Predictions of a model fitted to DFT for known or invented materials (not simulated directly):

According to ML-r2SCAN, rhombohedral LiAcSe2 (R-3m) has a bulk modulus of 36.3 GPa. At the ML-r2SCAN level, Lu6PtGe2Si8 (Pmm2) shows a bulk modulus of 100 GPa. At the ML-r2SCAN+rVV10 level, orthorhombic CsDySb2SSe4 (Pnma) shows a bulk modulus of 29.5 GPa. At the ML-r2SCAN level, monoclinic MgGd2Os3 (C2/m) shows a bulk modulus of 125 GPa. According to ML-r2SCAN+rVV10, K2CoSe2 (Ibam) has a bulk modulus of 26.2 GPa. According to ML-r2SCAN, LaSc(AsO4)2 (P-3m1) has a bulk modulus of 109 GPa. According to ML-r2SCAN, triclinic Mg8Cd8O15Te (P1) has a bulk modulus of 118 GPa. At the ML-r2SCAN level, monoclinic Ca8Hf7TiO24 (Cm) shows a bulk modulus of 162 GPa. According to ML-r2SCAN+U, triclinic Ca2Cd2As4S7O7 (P-1) has a bulk modulus of 33.5 GPa. According to ML-r2SCAN, triclinic K3InI2Br4O18 (P-1) has a bulk modulus of 25.1 GPa. According to ML-r2SCAN, orthorhombic Sc(CN2)F (Pnma) has a bulk modulus of 88 GPa. At the ML-r2SCAN level, tetragonal Th4Zr2Al24Cu3 (P4/mmm) shows a bulk modulus of 97 GPa. At the ML-r2SCAN+rVV10 level, monoclinic Ti6O13 (Cm) shows a bulk modulus of 176 GPa. According to ML-r2SCAN, trigonal SrRh2P2 (P3221) has a bulk modulus of 125 GPa. According to ML-r2SCAN+rVV10, La3Bi9TeSe (Immm) has a bulk modulus of 50.7 GPa. According to ML-r2SCAN, hexagonal Mo3La2S2 (P-6m2) has a bulk modulus of 116 GPa. At the ML-r2SCAN level, orthorhombic LaInN2 (Pna21) shows a bulk modulus of 102 GPa. At the ML-r2SCAN level, triclinic WHf15O32 (P1) shows a bulk modulus of 221 GPa. At the ML-PBEsol level, orthorhombic CaSe2 (Cmcm) shows a bulk modulus of 46.1 GPa. According to ML-r2SCAN, orthorhombic CoNi2Zn3 (Cmmm) has a bulk modulus of 162 GPa. At the ML-r2SCAN+rVV10 level, monoclinic Y4Cr12Sb2Se3S11 (Pm) shows a bulk modulus of 64 GPa. According to ML-r2SCAN, tetragonal TiZnAl6 (P4/mmm) has a bulk modulus of 104 GPa. At the ML-r2SCAN level, orthorhombic SrCaIrAu (Amm2) shows a bulk modulus of 55 GPa. According to ML-r2SCAN+U, AgMo2O2(AsO4)(As2O7) (C2/c) has a bulk modulus of 55 GPa.